Estimates, from a fitted model

UH6C2OF5 is characterized by a room-temperature ML-estimated volume per atom of 10.27 Å³.